A fitted model's guesses for real and hypothetical materials

ML-DFT-r2SCAN predicts that the interface between NbRh and CdSe(0001) has an interfacial energy γ of 0.51 J/m2.
ML-DFT-r2SCAN predicts that a neutral Fe vacancy in Fe3Si (space group Pm-3n) (Fe-rich) has a defect formation enthalpy ΔHf of 1.52 eV.
ML-r2SCAN+rVV10 predicts that CuSc2S (space group Cmcm, orthorhombic) has an estimated energy band gap of 0.00 eV.
ML-r2SCAN with HSE06 band edges gives the interface between Pt7Cu and AlN(0001) (remark: this method failed a lab check) a Schottky barrier Φn of 3.44 eV.
ML-r2SCAN+rVV10 gives CsTa5W10AlSb2 (space group C2/m) an estimated energy band gap of 0.00 eV.
ML-r2SCAN+rVV10 with HSE06 band edges predicts that a titanium self-interstitial (Ti_i) in TiZr2S6 (space group C2/m, monoclinic) (remark: further charges may be stable) has a charge-state transition level (0/+1) referenced to the VBM of 1.21 eV.
ML-r2SCAN+rVV10 predicts that the rock-salt KH(110)/orthorhombic BaZnOS(010) interface (remark: this method failed a lab check) has a separation work of 0.48 J/m2.
ML-DFT-HSE06 gives a selenium vacancy (VSe) in Zn2Ba2O2SeS (space group P3m1, trigonal) (remark: further charges may be stable) a charge-state transition level (−1/0) referenced to the VBM of 2.93 eV.
ML-r2SCAN+rVV10 gives the (111) surface plane of rubidium hexabromotellurate (Rb2TeBr6) (space group Fm-3m, cubic) (from the bulk band edges) an E_vac − E_VBM of 6.10 eV.
ML-r2SCAN+rVV10 with HSE06 band edges predicts that Tl(0001) on GeO2(100) (rutile structure) has a Schottky barrier Φn of -0.32 eV.
an ML model of the study of adsorption in HSE06 (starting from r2SCAN's structures) predicts that the (011) surface plane of Cr2Mn3Sc2Si7 (space group Amm2, orthorhombic) has a hybrid-DFT (HSE06) adsorption energy for *H of -0.76 eV.
ML-r2SCAN+rVV10 gives the hexagonal K3P(0001)/cubic GaAs(111)B interface (remark: this method failed a lab check) a separation work of 1.17 J/m2.
ML-DFT-HSE06 predicts that the (301) surface plane of C8H6N2O4 (space group C2221, orthorhombic) (from the bulk band edges) has an E_vac − E_VBM of 6.73 eV.
ML-DFT-r2SCAN predicts that the (10-11) surface plane of GaAu3Nb2 (space group P63/mmc, hexagonal) has a surface energy per unit area of 1.62 J/m2.
ML-r2SCAN+U predicts that AlGeCN (space group P3m1, trigonal) has an estimated energy band gap of 3.13 eV.
ML-DFT-r2SCAN gives Hf3ZrPt4 (space group Pm) a B0 of 180 GPa.
ML-r2SCAN+rVV10 with HSE06 band edges predicts that monolayer α-In2Se3 (octahedral In down) on Hf(0001) (remark: this method failed a lab check) has a Schottky barrier Φn of 0.40 eV.
ML-DFT-r2SCAN gives the (001) surface of LaCu3 (space group P4/mmm) a r2SCAN-calculated adsorption energy E_ads for H2O of -0.76 eV.
ML-DFT-r2SCAN gives the AlOs/a-ZrO2 interface (remark: a learned potential made the glass; this method failed a lab check) an eWF of 3.88 eV.
ML-DFT-r2SCAN gives the crystalline RhNb/a-ZrO2 interface (remark: a learned potential made the glass) an unrelaxed W_sep of 3.61 J/m2.
ML-DFT-r2SCAN predicts that largely disordered MgNi on amorphous HfSiO4 (remark: a learned potential made the glass; this method failed a lab check) has an eWF of 3.81 eV.
ML-HSE06 with spin–orbit coupling predicts that the interface of GaP1−xSbx (x = 0.625) with InxGa1−xAs (x = 0.125) (substrate: GaAs(001)) (remark: this method failed a lab check) has a barrier height for holes going from GaP0.375Sb0.625 to In0.125Ga0.875As of 0.60 eV.
ML-r2SCAN with HSE06 band edges predicts that the interface between Hf3Si2 and GaN(0001) (remark: this method failed a lab check) has a Schottky barrier Φn of 0.37 eV.
an ML model of a dielectric-dependent hybrid with spin–orbit coupling predicts that the interface of PbTiO3 with LaScO3 (substrate: SrTiO3(001)) (remark: this method failed a lab check) has a barrier height for holes going from PbTiO3 to LaScO3 of 1.06 eV.